According to ML-r²SCAN, a-Ti₁₇.₈Si₁₀.₆B₅.₈O₆₅.₇ (remark: a learned potential made the glass) has an ε_s of 11.
According to ML-r²SCAN, a-Nb₁₉Ti₈.₃Ta₂.₄O₇₀.₂ (remark: a learned potential made the glass) has an ε_s of 26.
At the ML-r²SCAN level, amorphous Zn56Sn37Fe7 oxide (remark: a learned potential made the glass) shows an ε_s of 15.
At the ML-r²SCAN level, amorphous Si74Al19Sc7 oxynitride with 40% N (remark: a learned potential made the glass) shows an ε_s of 7.4.
At the ML-r²SCAN level, a-Zr₁₅.₆Ta₈.₆Si₇.₇O₆₈.₁ (remark: a learned potential made the glass) shows an ε_s of 15.
According to ML-r²SCAN, a-Ga₁₉.₄Al₁₂.₃W₄.₁Sn₁.₅O₆₂.₈ (remark: a learned potential made the glass) has an ε_s of 10.
At the ML-r²SCAN level, amorphous Hf70Pb16Al14 oxynitride with 16% N (remark: a learned potential made the glass) shows an ε_s of 20.
At the ML-r²SCAN level, amorphous W77Ta13N10 oxide (remark: a learned potential made the glass) shows an ε_s of 13.
At the ML-r²SCAN level, a-Zn₁₈.₄Al₈.₈Sn₈.₈Ga₅.₉O₅₈.₁ (remark: a learned potential made the glass) shows an ε_s of 12.
According to ML-r²SCAN, a-Sn₁₅Ta₉.₃In₅La₄O₆₆.₇ (remark: a learned potential made the glass) has an ε_s of 17.
According to ML-r²SCAN, amorphous Si45N44Zr11 oxide (remark: a learned potential made the glass) has an ε_s of 6.3.
According to ML-r²SCAN, a-La₂₃Al₁₀.₅Ti₅.₄O₆₁.₁ (remark: a learned potential made the glass) has an ε_s of 21.
At the ML-r²SCAN level, a-Ta₂₇.₈₃Te₀.₈₆O₇₁.₃₁ (remark: a learned potential made the glass) shows an ε_s of 19.
At the ML-r²SCAN level, a-Ta₁₈.₉Zr₅.₆Sr₃.₇P₂.₈O₆₉ (remark: a learned potential made the glass) shows an ε_s of 17.
At the ML-r²SCAN level, a-La₃₅.₁Nb₃.₅O₆₁.₄ (remark: a learned potential made the glass) shows an ε_s of 27.
At the ML-r²SCAN level, amorphous Hf54Al36Ti10 oxide (remark: a learned potential made the glass) shows an ε_s of 16.
At the ML-r²SCAN level, a-Nb₁₇.₆Si₈.₈Ti₄O₆₉.₆ (remark: a learned potential made the glass) shows an ε_s of 15.
According to ML-r²SCAN, amorphous Ge28Se50Sr22 (remark: a learned potential made the glass) has an ε_s of 14.
At the ML-r²SCAN level, a-Zn₂₈.₄Ca₁₃.₇Hf₅.₂O₅₂.₆ (remark: a learned potential made the glass) shows an ε_s of 14.
At the ML-r²SCAN level, a-Bi₂₀.₇Ta₁₃.₈O₆₅.₅ (remark: a learned potential made the glass) shows an ε_s of 27.
At the ML-r²SCAN level, a-Si₁₆.₁Zn₁₅W₅.₅O₆₃.₅ (remark: a learned potential made the glass) shows an ε_s of 7.5.
At the ML-r²SCAN level, a-B₂₇.₁Si₈.₁Li₅.₃O₅₉.₅ (remark: a learned potential made the glass) shows an ε_s of 4.2.
According to ML-r²SCAN, amorphous Ti61W39 oxide (remark: a learned potential made the glass) has an ε_s of 19.
At the ML-r²SCAN level, a-PTeSe (atomic ratio P:Te:Se = 21:23:56) (remark: a learned potential made the glass) shows an ε_s of 16.